| Compound | Space group | System | Method | Vacuum work function [eV] |
|---|---|---|---|---|
| PtLa2(201) slab | Pnma, #62 | - | ML-DFT (r2SCAN) | 2.68 |
| Zr4SiGe | Pnma | (101) surface | ML-DFT (r2SCAN) | 3.52 |